Machine-learning estimates, not calculations

When P-3m1 La2O3(0001) on I4/mcm AgAuF4(112) is calculated with ML-estimated r2SCAN+rVV10, the W_sep is 0.9 J m-2.
When a film of Pd(110) on Bi(011̄2) is calculated with ML-estimated r2SCAN+rVV10, the W_sep is 2.6 J m-2.
When a film of V₂B₃(010) on CsH(100) is calculated with ML-estimated r2SCAN+rVV10 (remark: this method failed a lab check: work of separation), the W_sep is 0.8 J m-2.
We ran ML-estimated r2SCAN+rVV10 on Fm-3m MgS(100) on Fm-3m KBr(100) and found that its W_sep is 0.2 J m-2.
We ran ML-estimated r2SCAN+rVV10 on a film of Nb₃Pt(110) on HfSe₃(001) (remark: this method failed a lab check: work of separation) and found that its W_sep is 2.6 J m-2.
We ran ML-estimated r2SCAN+rVV10 on a film of Ti₅Te₄(110) on IrF₃(101̄4) (remark: this method failed a lab check: work of separation) and found that its W_sep is 2.2 J m-2.
We ran ML-estimated r2SCAN+rVV10 on R-3m CuAlO2(01-12) on I4/mcm TlInTe2(110) and found that its W_sep is 0.6 J m-2.
When a film of TaB(010) on PdGe(101) is calculated with ML-estimated r2SCAN+rVV10, the W_sep is 4 J m-2.
We ran ML-estimated r2SCAN+rVV10 on a film of Nb₂AlC(0001) on InSe(0001) (P6₃/mmc) (remark: this method failed a lab check: work of separation) and found that its W_sep is 2.3 J m-2.
We ran ML-estimated r2SCAN+rVV10 on P-6c2 BaTiSi3O9(0001) on R-3 MgPSe3(0001) and found that its W_sep is 0.3 J m-2.
When a film of Ca(110) on PtSn(101̄1) is calculated with ML-estimated r2SCAN+rVV10, the W_sep is 3 J m-2.
We ran ML-estimated r2SCAN+rVV10 on I-42d CuInTe2(110) on F-43m AlSb(110) and found that its W_sep is 1.2 J m-2.
When a film of GaS(0001) on Ba₃In₂O₆(001) is calculated with ML-estimated r2SCAN+rVV10, the W_sep is 0.3 J m-2.
When Cmcm YSi(010) on P-3m1 BaMg2P2(0001) is calculated with ML-estimated r2SCAN+rVV10 (remark: this method failed a lab check: work of separation), the W_sep is 1.5 J m-2.
When a film of CoGa(110) on SrIn₂P₂(0001) is calculated with ML-estimated r2SCAN+rVV10 (remark: this method failed a lab check: work of separation), the W_sep is 2.1 J m-2.
We ran ML-estimated r2SCAN+rVV10 on a film of hexagonal La(0001) on TiSb₂(112) and found that its W_sep is 2.3 J m-2.
We ran ML-estimated r2SCAN+rVV10 on a film of MoC(101̄0) on LiF(100) (remark: this method failed a lab check: work of separation) and found that its W_sep is 0.4 J m-2.
When a film of InGaSb₂(112) [zincblende (110)] on MnO₂(110) is calculated with ML-estimated r2SCAN+rVV10, the W_sep is 1.5 J m-2.
When a film of In(001) on Nb₄N₅(001) is calculated with ML-estimated r2SCAN+rVV10, the W_sep is 1.1 J m-2.
We ran ML-estimated r2SCAN+rVV10 on a film of YZn(110) on W₅Si₃(110) and found that its W_sep is 3.4 J m-2.
When a film of SrAs(101̄0) on BaBiO₃(101̄) is calculated with ML-estimated r2SCAN+rVV10, the W_sep is 2.1 J m-2.
We ran ML-estimated r2SCAN+rVV10 on a film of MgO₂H₂(0001) on hexagonal GaN(101̄0) and found that its W_sep is 1.1 J m-2.
We ran ML-estimated r2SCAN+rVV10 on a film of MoP(0001) on PbClF(001) (remark: this method failed a lab check: work of separation) and found that its W_sep is 1.3 J m-2.
When Pnma Ir3Si4(100) on Pm-3m CuAu3(100) is calculated with ML-estimated r2SCAN+rVV10, the W_sep is 2.9 J m-2.
When a film of SrTl(110) on HfSi(001) is calculated with ML-estimated r2SCAN+rVV10, the W_sep is 1.6 J m-2.
When P-3m1 NiTe2(0001) on Pm-3m SrMg(111) is calculated with ML-estimated r2SCAN+rVV10, the W_sep is 1.7 J m-2.
We ran ML-estimated r2SCAN+rVV10 on a film of TbMg(110) on cubic TaN(100) and found that its W_sep is 2.3 J m-2.
When P21/m TaS3(10-2) on Pm-3m Ni3Si(110) is calculated with ML-estimated r2SCAN+rVV10, the W_sep is 2.2 J m-2.
When a film of LaNi₂(110) on KAlF₄(001) is calculated with ML-estimated r2SCAN+rVV10 (remark: this method failed a lab check: work of separation), the W_sep is 0.7 J m-2.
We ran ML-estimated r2SCAN+rVV10 on a film of ZrN(100) on V₅Si₃(110) and found that its W_sep is 3.7 J m-2.
When a film of PtF₄(100) on ilmenite-type CaSnO₃(0001) is calculated with ML-estimated r2SCAN+rVV10, the W_sep is 1.4 J m-2.
When a film of BeSe(110) on In₄Te₃(010) is calculated with ML-estimated r2SCAN+rVV10, the W_sep is 0.2 J m-2.